Compound, Space group, Case, Theory, Result
Sr2NiO3I, "P4/nmm, No. 129", -, ML-r²SCAN+U, spin polarisation at Fermi level 99 %
PtP2S6, "R3, No. 146", at T = 300 K, ML-r²SCAN+rVV10, heat capacity weighted anharmonic linewidth percent of frequency 0.7